Estimates for ideal, clean interfaces

[ML-estimated r2SCAN+rVV10] P4/mmm NbRu(111)/R-3m KDyS2(10-14) stack (remark: this method failed a lab check: work of separation): W_sep = 1.8 J m-2
[ML-estimated r2SCAN+rVV10] Fm-3m NbN(100) on Fd-3m Gd2Ti2O7(100) (remark: this method failed a lab check: work of separation): W_sep = 1.6 J m-2
[ML-estimated r2SCAN+rVV10] Pnma TiB(001) on R3m RbIO3(11-20) (remark: this method failed a lab check: work of separation): W_sep = 5.9 J m-2
[ML-estimated r2SCAN+rVV10] Pm-3m ScRh3(100)/Fd-3m NdMg2(100) stack: W_sep = 3.8 J m-2
[ML-estimated r2SCAN+rVV10] SrF2(111)–RuAl(110) interface (remark: this method failed a lab check: a work of adhesion's change between two substrates): W_sep = 0.5 J m-2
[ML-estimated r2SCAN+rVV10] P63/mmc Hf(0001)/Pmmn RuB2(100) stack: W_sep = 4.9 J m-2
[ML-estimated r2SCAN+rVV10] Fm-3m AgBr(111) on F-43m InP(111)A: W_sep = 1.1 J m-2
[ML-estimated r2SCAN+rVV10] K(110) on KBr(001) (rock salt structure) (remark: this method failed a lab check: a work of adhesion's change between two substrates): W_sep = 0.2 J m-2